Machine-learning estimates, not calculations

Crystal, Theory, Separation work [J m-2]
orthorhombic YCuS2(100) with an orthorhombic Pb2OClF(010) overlayer, ML-r2SCAN+rVV10, 0.7